Rough figures, taken from calculations and perturbed at random.

Checked the approximate r2SCAN+rVV10 with HSE06 band edges electron barrier for the rutile-structured GeO2(100)–Fe(110) interface (remark: the interface didn't stay intact) and got about 0.78 eV.
Question: For tetragonal Hf3Ge2(110)/tetragonal CuBSe2(110) (remark: this method failed a lab check: a barrier's change between two metals on one substrate), what is the electron barrier in approximate r2SCAN+rVV10 with HSE06 band edges? Answer: 1.90 eV.
Checked the approximate r2SCAN with hybrid band edges electron barrier for the a-Al0.7Tm0.3O1.5/ML WSe2 insulator-semiconductor interface (remark: a learned potential made the glass; this method failed its lab check; 4f levels left out) and got about 1.5 eV.
With approximate r2SCAN with HSE06 band edges, the electron barrier for a NbCr2 contact on F-terminated diamond(111) (remark: this method failed its lab check) is 0.1 eV.
For a MgGa2 contact on 4H-SiC(0001) (remark: this method failed its lab check), approximate r2SCAN with HSE06 band edges gives the electron barrier as 1.51 eV.
Based on approximate r2SCAN+rVV10 with HSE06 band edges, the electron barrier for Fm-3m PtIn2(110) on F-43m YPtSb(110) (remark: this method failed a lab check: a barrier's change between two metals on one substrate) is estimated at about 0.72 eV.
The approximate r2SCAN+rVV10 with HSE06 band edges result for the electron barrier of hexagonal NbN(10-11)/orthorhombic Ba3P4(010) (remark: this method failed a lab check: a barrier's change between two metals on one substrate) is about 1.0 eV.
The entry for orthorhombic Ni2Si(100)/C-type Lu2Si2O7(110) (remark: this method failed a lab check: a barrier's change between two metals on one substrate) records the approximate r2SCAN+rVV10 with HSE06 band edges electron barrier as 2.23 eV.
